Surrogate-model predictions for materials that may not exist (not simulated directly)

Compound & Space group & System & Method & Remark & Result \\
\hline
Sm$_{2}$Zr$_{4}$Ga$_{3}$C$_{3}$ (110) & #63 & - & ML-r2SCAN & - & work function 3.05 eV \\
Li13Ir2 & P-1 & (010) surface & ML-BEEF-vdW, on RPBE's structures & - & adsorption energy of OH by BEEF-vdW -2.18 eV \\
Sr2RuGa6 & P-3m1 & - & ML-r2SCAN & - & estimated band gap 0.00 eV \\
Ca2ZnSb2O8 & C2/m & (001) surface & ML-r2SCAN & - & surface energy 0.84 J/m² \\
Sr2Cd2As2O & I4/mmm & - & ML-HSE06 & - & electronic permittivity 8.6 \\
amorphous HfO$_{2}$/In$_{3}$Cu interface, with 4.5 O/nm² at the interface & - & - & ML-r2SCAN & a learned potential made the glass; this method failed a lab check & effective work function 4.80 eV \\
amorphous GeO$_{1.26}$N$_{0.49}$ & - & - & ML-r2SCAN & a learned potential made the glass & estimated gap with tail states 2.57 eV \\
Sc$_{6}$RuPo$_{3}$ & #11 & - & ML-r2SCAN & - & resistivity at 300 K 225 μΩ cm \\
Cs$_{6}$SrThAs$_{8}$P$_{8}$ & #141 & - & ML-r2SCAN & - & estimated band gap 1.12 eV \\
FeCoAsP & #44 & - & ML-r2SCAN & - & bulk modulus 178 GPa \\
amorphous S$_{36}$Sb$_{33}$Te$_{20}$Si$_{11}$ & - & - & ML-r²SCAN+D3 & a learned potential made the glass & formation energy -0.26 eV/atom \\
BaSiO$_{3}$(001) on top of TiO$_{2}$(100) (P4$_{2}$/mnm) & - & - & ML-r²SCAN+rVV10 with HSE06 band edges & - & valence offset (film less substrate) -0.89 eV \\